ML estimates for real and hypothetical materials

ML-r2SCAN meta-GGA run on amorphous Ti98Fe2 oxynitride with 18% N (remark: a learned potential made the glass) finished: static dielectric constant = 34.3
ML-r2SCAN, quasi-harmonic to first order run on half-Heusler AlLiSi finished: mean linear thermal expansion at 300 K by r2SCAN = 12.3 10⁻⁶/K
ML-r2SCAN+rVV10 run on TaC(001) (rock salt type)/Ni(001) interface (remark: this method failed a lab check) finished: work of separation = 3.56 J/m²
ML-r2SCAN meta-GGA run on AuCaGe₂Zn (I4̄m2, No. 119), (010) slab finished: work function = 4.05 eV
ML-r2SCAN+rVV10 with HSE06 band edges run on Y₆WO₁₂(101̄1) contacted by Ni₂Si(100) (remark: this method failed a lab check) finished: electron barrier = 0.76 eV
ML-r2SCAN with HSE06 band edges run on K2CaP2O6 (Pc), interstitial O (remark: further charges may be stable) finished: transition level above valence band (0/-1) = 2.67 eV
ML-HSE06 hybrid DFT run on Ag₆AlCrF₁₂ (Pmmm, No. 47) finished: electronic permittivity = 2.72
ML-r2SCAN+rVV10 run on C2/m CuNbO3(021) on P-3m1 Sb2Te(0001) (remark: this method failed a lab check) finished: work of separation = 0.43 J/m²
ML-HSE06 hybrid DFT run on LiCaTa3O9 (P-1) finished: electronic permittivity = 3.95
ML-r2SCAN meta-GGA run on HfMgPd₆ (P4/mmm, No. 123), (201) slab finished: work function = 4.49 eV
ML-r2SCAN meta-GGA run on Cl₅MnRb₂ (P4/mmm, No. 123) finished: mean electron mass = 2.9 m_e
ML-r2SCAN meta-GGA run on Pd (palladium), Zn as a dilute alloying solute finished: heat of solution from its element = -1.49 eV
ML-r2SCAN+rVV10 with HSE06 band edges run on CaWO₄(112) (scheelite type)/Pb(111) interface finished: electron barrier = 1.12 eV
ML-r2SCAN with HSE06 band edges run on I-copper tungsten selenide, copper-site vanadium (remark: further charges may be stable) finished: transition level above valence band (0/-1) = 1.68 eV
ML-r2SCAN+rVV10 run on Ba₄Bi₆Hg₂S₃Sr₂Zn₄ (P6₃/mmc, No. 194) (remark: without LO-TO splitting) finished: top optical phonon = 307 cm-1
ML-HSE06 hybrid DFT run on Si–Ta–Al–O glass (16.3 at.% Si, 9 at.% Ta, 8 at.% Al and 66.8 at.% O) (remark: a learned potential made the glass) finished: estimated gap with tail states = 4.94 eV
ML-HSE06 hybrid DFT run on Ag₂F₇K₃ (Ccce, No. 68) finished: estimated band gap = 0.13 eV
ML-r2SCAN meta-GGA run on amorphous Ge44In19Se37 (remark: a learned potential made the glass) finished: static dielectric constant = 25.9
ML-r2SCAN with HSE06 band edges run on HfH2 on AlP(110) (remark: this method failed a lab check) finished: electron barrier = 0.51 eV
ML-r2SCAN meta-GGA run on non-crystalline HfNbTaGa (atomic ratio Hf:Nb:Ta:Ga = 60:19:15:6) (remark: a learned potential made the glass) finished: formation energy = 0.09 eV/atom
ML-r2SCAN+rVV10 run on Cl₂₄CsLi₃V₄ (P2₁/m, No. 11), (110) slab finished: surface energy = 0.15 J/m2
ML-r2SCAN+rVV10 run on GePTeSe glass (atomic ratio Ge:P:Te:Se = 33:10:19:38) (remark: a learned potential made the glass) finished: Young's modulus = 22.1 GPa
ML-r2SCAN meta-GGA run on CaCdO₈W₂ (I4̄, No. 82), (001) slab finished: surface energy = 0.58 J/m2
ML-r2SCAN+rVV10 run on Al–Zr–Si–O glass (28.1 at.% Al, 6.5 at.% Zr, 3.4 at.% Si and 62 at.% O) (remark: a learned potential made the glass) finished: formation energy = -3.28 eV/atom
ML-HSE06 hybrid DFT run on ErPSe₄ (P2₁/c, No. 14), selenium-site carbon (remark: further charges may be stable; 4f levels left out) finished: transition level above valence band (+1/0) = 0.78 eV
ML-r2SCAN meta-GGA run on C₂Nb₃Pd (P6₃/mmc, No. 194), (101̄1) slab finished: adsorption energy of F by r2SCAN = -2.39 eV
ML-r2SCAN+rVV10 run on 1L-SnSe₂ supported on TaSe₂ finished: unrelaxed work of separation = 0.24 J/m²
ML-r2SCAN+rVV10 with HSE06 band edges run on LaPO₄(001) (monazite type)/Cd(0001) interface finished: electron barrier = 2.84 eV
ML-r2SCAN with HSE06's shift run on amorphous Sb3Hf87S10 (remark: a learned potential made the glass; this method failed a lab check) finished: estimated Tauc gap = 2.71 eV
ML-r2SCAN meta-GGA run on AlMo4N5 (P3m1) finished: estimated band gap = 0.00 eV
ML-r2SCAN+rVV10 run on AsMn₄SbTe₂ (P3, No. 143) finished: bulk modulus = 41.7 GPa
ML-r2SCAN meta-GGA run on B₆CrH₁₆ (P1̄, No. 2) finished: mean electron mass = 5.8 m_e